Machine-learning estimates for possibly hypothetical materials (not first-principles results).

Calculations on amorphous La60Hf17Ti12Ta11 oxide with ML-r2SCAN with HSE06's shift (remark: a learned potential made the glass; this method failed a lab check) yield an estimated Tauc gap of 4.77 eV.
Calculations on a (010) slab of orthorhombic Sc₃Se₂S [Immm] with ML-r²SCAN yield a surface energy of 0.50 J/m2.
With ML-r²SCAN, we obtain for the (103) surface of PtZn2Be9 [P-4m2] a surface energy of 2.00 J/m2.
Calculations on neutral Vac(S) in tetragonal Na₁₂Sb₁₂S₄₁ [I-4m2] (S-rich chemical potentials) with ML-r²SCAN yield a formation energy of -0.09 eV.
With an ML model of a learned potential, we obtain for a-S₃₆Te₃₅As₂₉ a density of 4.26 g/cm³.
Calculations on orthorhombic TaNbV₂Ni₂ [Amm2] with ML-r²SCAN yield a shear modulus of 92 GPa.
With ML-r2SCAN+D3, we obtain for a-As₅₂S₄₀Sb₈ (remark: a learned potential made the glass) a formation energy of 0.00 eV/atom.
With ML-r²SCAN, we obtain for an Y₃Si₅/CdZnTe₂(110) Schottky junction an interface energy of -0.05 J/m².
Calculations on Sr6Al4Si3Se2 [C2/m] with ML-r²SCAN yield a shear modulus of 31.1 GPa.
Calculations on hexagonal Y₂S₃ [P6₁] with ML-r2SCAN and r2SCAN+rVV10 yield an electronic permittivity of 6.09.
Calculations on the InP/In₀.₆₈₇₅Ga₀.₃₁₂₅P₀.₈₇₅Sb₀.₁₂₅ interface on InP(110) with ML-HSE06 with spin–orbit coupling (remark: this method failed a lab check) yield a hole barrier from the first layer into the second of -0.32 eV.
Calculations on a (10-10) slab of trigonal Zn(OH)₂·H₂O [P31c] (from the bulk band edges) with ML-HSE yield an ionization potential of 7.70 eV.
Calculations on Ag(Cd) in tetragonal Ag₂CdSiTe₄ [I-42m] (at the allowed chemical potentials that minimize its formation energy) with ML-r2SCAN+rVV10 with HSE06 band edges (remark: further charges may be stable) yield a formation energy with Fermi level in mid gap of -0.05 eV.
Calculations on N on O's site in PdSeO4 [C2/c] with ML-r2SCAN with HSE06 band edges (remark: further charges may be stable) yield a transition level above valence band (+1/0) of 0.73 eV.
With ML-r2SCAN+rVV10 with HSE06 band edges, we obtain for Pd(001) on Li3PO4(110) (lithiophosphate structure) an electron barrier of 5.02 eV.
With ML-r2SCAN+rVV10, we obtain for a (101) slab of monoclinic Hg₂ZnS₃ [Cc] a surface energy of 0.46 J/m2.
Calculations on ML GeS/Ru(10-11) with ML-r2SCAN+rVV10 yield a unrelaxed work of separation of 3.54 J/m².
Calculations on Li(Cd) in tetragonal CdZnSi₂P₄ [I-4] with an ML model of the study of a defect (r2SCAN, against HSE06's band edges) (remark: further charges may be stable) yield a defect's formation energy in mid-gap, under the growth that favours it of 0.25 eV.
Calculations on a LaPt₅/β-Ga₂O₃(100) Schottky junction with ML-r2SCAN with HSE06 band edges (remark: this method failed a lab check) yield an electron barrier of 0.53 eV.
With ML-r²SCAN, we obtain for monoclinic Sr₃Hf₂Sc₃Nb₄In₃ [P2/m] a bulk modulus of 54 GPa.
With ML-r²SCAN, we obtain for a (111) slab of cubic BaTh₃₁ [Pm-3m] a surface energy of 1.09 J/m2.
Calculations on monolayer MoSSe (Se side down) on Nb2CS2 with ML-r2SCAN+rVV10 with HSE06 band edges (remark: this method failed a lab check) yield an electron barrier of 1.73 eV.
With ML-r²SCAN, we obtain for monoclinic Sr₃Li₃Mg₉Cr₂Si₃N₁₇ [Pc] a mean lattice thermal conductivity with one isotope of each element at 300 K by the Boltzmann equation in r2SCAN of 4.3 W/(m K).
Calculations on rhombohedral Zr₂Rh₃Sn₂ [R3m] with ML-r²SCAN yield a plasma frequency of 1.99 eV.
Calculations on C2/m In2Ge2O7(010) on I4/mmm SrO2(001) with ML-r2SCAN+rVV10 with HSE06 band edges yield a valence offset (film less substrate) of -1.26 eV.
With ML-r²SCAN, we obtain for amorphous SiO2/HfO2 with an oxide layer of 50% W and 50% Zr (remark: a learned potential made the glass; this method failed a lab check; the HfO2 is largely crystalline) a threshold shift of -0.150 V.
Calculations on amorphous Al84Fe16 oxide with ML-r2SCAN+rVV10 (remark: a learned potential made the glass) yield a formation energy of -3.06 eV/atom.
With ML-HSE, we obtain for orthorhombic Al₂Ga₈Bi₅Sb₅Se₂ [Pnma] an estimated band gap of 0.67 eV.
Calculations on monoclinic Zn₆Ga₅ [C2/m] with ML-GGA-PBEsol yield a resistivity at 300 K of 13.7 μΩ cm.
Calculations on Cu2GaBSe4 [P-1] with ML-r²SCAN yield a static dielectric constant of 10.6.
Calculations on a-La₀.₄₄Zr₀.₄₁Si₀.₁₅O₀.₈₄N₀.₆₃ with ML-r2SCAN+rVV10 (remark: a learned potential made the glass) yield a Young's modulus of 101 GPa.
With ML-r²SCAN, we obtain for hexagonal NaCrTe₂ [P6₃/mmc] an electron effective mass of 0.72 m_e.